| crystal | space group | method | estimated band gap [eV] |
|---|---|---|---|
| cubic Co4Li3Ru9 | Pm-3n, #223 | ML-r²SCAN | 0.0 |